Estimates, from a fitted model

Table. ML-estimated ionization energy [eV].
As2 O1 = 6.00
CH6NGeCl3 = 7.31
As2 K1 Sb3 Se8 = 5.40
Ag6 Rb2 S3 Se1 = 4.62
Ba5 Ge2 N6 = 2.70
C4 Hg1 N3 Rb3 S2 = 6.64
Cu1.92Li0.08SnS3 = 5.51
CuI2 (C2/m) = 5.81
RbCl0.13Br0.87 = 7.13
C2 Li1 N4 Pr1 = 5.96
trigonal K2 N2 Zr1 (No. 147) = 1.99
ZrS1.3Se0.7 = 6.60
O6 Sc2 Sn3 = 5.02
tellurium dichloride = 6.64
gallium monoxide = 6.47
Al1 H1 Se2 = 6.53